At the ML-DFT-r2SCAN level, monoclinic Ag$_{3}$Al$_{8}$As$_{4}$Au$_{3}$Ca$_{2}$Sr$_{2}$ [Cm, no. 8] shows an interband ε2 (5 eV) of 6.62.

At the ML-DFT-r2SCAN level, hexagonal H$_{6}$LaNi$_{2}$ [P6/mmm, no. 191] shows a states at Fermi level of 0.169 per eV per atom.

According to ML-r²SCAN+rVV10, rhombohedral As$_{2}$Mg$_{2}$S$_{6}$ [R$\bar{3}$, no. 148] (T = 300 K) has a lattice thermal conductivity (c) of 1.84 W/(m K).

According to ML-r²SCAN+rVV10, orthorhombic Bi$_{4}$ReSr$_{2}$Zn [Amm2, no. 38] has an interband ε2 (0.5 eV) of 26.7.